Values estimated by a neural network for known or invented materials (not first-principles results).

Crystal  Space group  Functional  Predicted band gap [eV]
CaAc3LaNi3O10  P-1  ML-HSE06  3.80